According to ML-r2SCAN+rVV10, CuSe3I in No. 166 has a m_h* of 1.84 m₀.
At the ML-r2SCAN+rVV10 level, Rb2CeBr2Cl4 in No. 12 shows a m_h* of 3.2 m₀.
According to ML-r2SCAN+rVV10, LiTlCd4Te6 in No. 36 has a m_h* of 0.75 m₀.
According to ML-r2SCAN, CaUO2(SeO3)2 in No. 1 has a m_h* of 5.8 m₀.
At the ML-r2SCAN+rVV10 level, C16H28N2O10PtMo4 in No. 2 shows a m_h* of 14.7 m₀.
At the ML-r2SCAN level, Cs2RaCd2O4 in No. 12 shows a m_h* of 3.5 m₀.
At the ML-r2SCAN+rVV10 level, NaAgSb2Se4 in I-4 shows a m_h* of 0.82 m₀.
At the ML-r2SCAN+rVV10 level, In4Te3Se3 in No. 70 shows a m_h* of 0.76 m₀.
According to ML-r2SCAN, LiCaTaO4 in Cmcm has a m_h* of 2.42 m₀.
At the ML-r2SCAN+rVV10 level, Cs6Br5At in No. 12 shows a m_h* of 4.9 m₀.
According to ML-r2SCAN, Ti2FePdSn2 in No. 122 has a m_h* of 2.26 m₀.
According to ML-r2SCAN+U, MgZn3(CO3)4 in No. 148 has a m_h* of 3.7 m₀.